formula & symmetry & system & method & remark & result \\
\hline
amorphous Si-Al-Ge-O (cation ratio Si:Al:Ge = 76:14:10) & - & - & ML-r2SCAN+rVV10 & a learned potential made the glass & mass per unit volume 2.4 g/cm³ \\
Na$_{4}$NiO$_{6}$Rh & C2 & - & ML-r2SCAN+U & - & conduction-band effective mass 8 m_0 \\
AuMn$_{12}$Sn$_{7}$ & P4$_{2}$/m & manganese–tin anti-site defect pair, charge: 0 & ML-r2SCAN & - & swap energy ΔE$_{swap}$ for two nearby atoms 1.3 eV \\
In$_{x}$Ga$_{1-x}$As (x = 0.625)–Si$_{1-x}$Ge$_{x}$ (x = 0.875) heterointerface (substrate: In$_{0.625}$Al$_{0.375}$As(001)) & - & - & ML-HSE06 + spin-orbit coupling & this method failed a lab check & ΔE$_{c}$ (Si$_{0.125}$Ge$_{0.875}$ relative to In$_{0.625}$Ga$_{0.375}$As) 0.2 eV \\
SrHoNi & Immm & - & ML-r2SCAN & - & formation energy from the elements -0.1 eV atom⁻¹ \\
CdCuGaS$_{3}$ & Cm & - & ML-r2SCAN & - & ε$_{s}$ 10 \\
Ca$_{3}$SeTe$_{2}$ & P-3m1 & - & ML-r2SCAN+rVV10 and HSE06 & - & ε$_{inf}$ 5.6 \\
BeCs$_{2}$O$_{2}$ & C2/m & at T = 300 K & ML-r2SCAN & - & lattice thermal conductivity κ$_{pure}$ of isotopically pure material 0.9 W m⁻¹ K⁻¹ \\
BaCa$_{3}$O$_{12}$Ti$_{4}$ & I4mm & Nb atom occupying a Ti lattice site & an ML model of the study of a defect (r2SCAN, against HSE06's band edges) & further charges may be stable & defect formation energy (DFE) with E$_{F}$ at the center of the band gap, under defect-favoring growth conditions -0.8 eV \\
Na2CoVCl7 & Imma, orthorhombic & (001)-oriented surface & ML-r2SCAN & - & E$_{surf}$ 0.2 J/m2 \\
HfOs$_{2}$Ti & Pmc2$_{1}$ & (010) facet & ML-r2SCAN & - & E$_{surf}$ 2.7 J/m2 \\
Pt(Cr) alloy at 600 K & - & - & ML-r2SCAN & - & Gibbs free energy of grain boundary segregation 0.1 eV \\
amorphous Se-Ge-S-Sn (23 at.% Ge, 16 at.% S and 10 at.% Sn, balance Se) & - & - & ML-r2SCAN with HSE06's shift & a learned potential made the glass; this method failed a lab check & estimated Tauc band gap 1.5 eV \\
RbHoO$_{2}$ (0001) contacted by Cr$_{2}$AlC (0001) & - & - & ML-r2SCAN+rVV10 with HSE06 band edges & this method failed a lab check; 4f levels left out & n-type Schottky barrier height 4.4 eV \\
Br$_{12}$CTi$_{6}$ & P1 & - & ML-r2SCAN+U & - & hole eff. mass 12 m_0 \\
Na3Ce2YS6 & C2/m & - & ML-r2SCAN & - & high-frequency dielectric constant ε$_{∞}$ (r2SCAN) 4.7 \\
amorphous Ca-Si-Sn-Y-O (cation ratio Ca:Si:Sn:Y = 73:16:8:3) & - & - & ML-r2SCAN+rVV10 & a learned potential made the glass & mass per unit volume 3.4 g/cm³ \\
ErNa$_{2}$O$_{8}$VW & Ibca & - & ML-r2SCAN & - & hole eff. mass 11 m_0 \\
Bi$_{2}$MnO$_{6}$Si & P-1 & neutral O vacancy, at the O-rich extreme & ML-r2SCAN+U & - & defect formation enthalpy ΔH$_{f}$ 4.0 eV \\
Bi$_{4}$Ca$_{8}$H$_{2}$O & R3m & - & ML-r2SCAN+rVV10 & - & conduction-band effective mass 0.9 m_0 \\
Pt & - & isolated Sn impurity & ML-r2SCAN & - & solution energy relative to the elemental solute -1.4 eV \\
Cu$_{4}$Ni$_{4}$O$_{16}$Si$_{3}$Sn & P-1 & - & ML-r2SCAN+U, with HSE06's ε∞ & - & ε$_{s}$ 8 \\
HfTa on amorphous HfO2 & - & - & ML-r2SCAN & a learned potential made the glass & W$_{sep}$ (unrelaxed) 3.7 J/m2 \\
Hf$_{5}$Ga$_{3}$/InAlP$_{2}$ (110) & - & - & ML-r2SCAN & - & interfacial energy per unit area (γ$_{int}$) -0.2 J/m2 \\